At the ML-r2SCAN+rVV10 level, the TiN(001)/Ti5Si3(10−10) interface (remark: this method failed a lab check) shows a work of adhesion (at most twice the metal's surface energy) of 1.98 J/m². At the ML-r2SCAN level, BiAu6AgBa2 (space group C2/m, monoclinic) shows a highest plasma frequency of 3.80 eV. At the ML-r2SCAN+SOC level, TaBi3O7 (space group C222_1, orthorhombic) shows a valence spin splitting coefficient α of 0.0885 eV Å. According to ML-r2SCAN, ordered MgTa0.5Nb0.5N2 (space group P2/m, monoclinic) has a resistivity times mean free path of 12.0 ×10⁻¹⁶ Ω m². According to ML-r2SCAN and r2SCAN+rVV10, YSeBr (space group P6_3mc, hexagonal) has a refractive index of 2.15. According to ML-r2SCAN+rVV10, La3GeAs (space group Cmcm, orthorhombic) has a resistivity times mean free path along best axis of 22.8 ×10⁻¹⁶ Ω m². According to ML-r2SCAN, Hf9Fe6Ag2Pt (space group Ibam) has an elastic constant (C33) of 230 GPa. According to ML-r2SCAN, Zn9Ag2La (space group R-3m, rhombohedral) has a states at the Fermi level of 0.244 per eV per atom. At the ML-r2SCAN level, Sc5Bi3O12 (space group Ia-3d, cubic) (absolute temperature 300 K) shows a lattice thermal conductivity of 1.29 W/(m K). According to ML-r2SCAN, RbOs2O6 (space group P-1) has a lead of parallel spins over the best other order of -34 meV per magnetic atom. According to ML-r2SCAN+rVV10, cubic HfRu(110) on top of cubic TiN(100) has a shortest distance across of 2.19 Å. At the ML-r2SCAN with HSE06 band edges level, Cl replacing O in GeSe2O6 (space group Pa-3, cubic) (at the chemical potential limit most favorable to the defect) (remark: further charges may be stable) shows a formation energy with Fermi level at valence band top (charge 0) of 2.80 eV. At the ML-r2SCAN shifted to the HSE06 gap level, SrBa2B6O12 (space group R-3c, rhombohedral) shows a Abbe number of 67. At the ML-r2SCAN level, a neutral O vacancy in GaTaO4 (space group C2/m) (O-rich) shows a change of net moment of 0.01 μB. At the ML-r2SCAN level, Mo2MgO5 (space group C2/m, monoclinic) shows a size of the spin polarisation at Fermi level of 1.4 %. According to ML-r2SCAN+rVV10, Rb3ScP2 (space group Ibam) has an estimated least direct gap with spin-orbit coupling of 1.34 eV.